ML estimates for real and hypothetical materials (not calculations):

Q: What does ML-r²SCAN+rVV10 give for a-Ta₀.₅₆Ti₀.₂₂Ge₀.₁₄Nb₀.₀₈O₂.₃₂ (remark: a learned potential made the glass)?
A: The mass density ρm is 6.15 g/cm^3.

Task: estimate the ML-r²SCAN+rVV10 result for the PtTe/1L-ZrNCl contact.
Answer: work per unit area to rigidly separate the interface 0.23 J m⁻²

Task: estimate the ML-r²SCAN result for Ni₅SbS₂ (space group I4/mmm).
Answer: electrical resistivity at 300 K 39.2 micro-ohm cm

Q: What does ML-r²SCAN give for the (21-30) surface of Ti5PtSb3 (space group P63/mcm)?
A: The E_surf is 1.25 J m⁻².

Task: estimate the ML-r²SCAN result for a dilute Pt solute in Au (space group Fm-3m).
Answer: solution energy relative to the elemental solute 0.05 eV

Task: estimate the ML-r²SCAN with HSE06 band edges result for the ZrIr₃–SiGe(110) interface (remark: this method failed a lab check).
Answer: n-type Schottky barrier 0.67 eV

Task: estimate the ML model of a dielectric-dependent hybrid + SOC result for the β-Al₀.₇₅In₀.₅Ga₀.₇₅O₃/β-Al₁.₅In₀.₂₅Ga₀.₂₅O₃ interface grown on β-Al₀.₅Ga₁.₅O₃(010) (remark: this method failed a lab check).
Answer: valence band offset ΔEv (positive if lower in β-Al₁.₅In₀.₂₅Ga₀.₂₅O₃) 0.27 eV

Task: estimate the ML-r²SCAN result for FeScO₃ (space group C2/m).
Answer: mean linear CTE at room temperature 5.0 ppm/°C

Task: estimate the ML-r²SCAN, quasi-harmonic to first order result for SrLu2Zn12Pb6 (space group Fm-3c).
Answer: average linear CTE at room temperature (r2SCAN) 20.8 ppm/°C

Task: estimate the ML-r²SCAN with HSE06's shift result for amorphous Hf41Zr29Nb16Al14 oxide (remark: a learned potential made the glass; this method failed a lab check).
Answer: predicted band gap energy by the Tauc method 4.48 eV

Task: estimate the ML-HSE06 + SOC result for InP/AlSb on InP(001) (remark: this method failed a lab check).
Answer: valence band offset ΔEv (positive if lower in AlSb) -0.90 eV

Task: estimate the ML-r²SCAN result for the (211) surface of CaPd2As (space group Pnma).
Answer: work function Φ 3.99 eV